Formula, Theory, Remark, Static dielectric constant ε0
amorphous Y72Bi28 oxide, ML-r²SCAN, a learned potential made the glass, 20.5
amorphous Zn0.48W0.29Ga0.13Ge0.1O1.745, ML-r²SCAN, a learned potential made the glass, 11.1